* Ga2 O4 Sr1(001) surface (Cmcm): ML-r²SCAN estimated band gap energy at the crystal face 2.6 eV
* ordered Bi2Te1.5Se1.5(010) surface (Cm): ML-r²SCAN estimated band gap energy at the crystal face 0.6 eV
* CdFeCrO4 (Imma), (101) surface: ML-r2SCAN+U estimated band gap energy at the crystal face 0.5 eV
* C2 O6 Sr1 Zn1(0001) surface (R-3): ML-r²SCAN estimated band gap energy at the crystal face 4.3 eV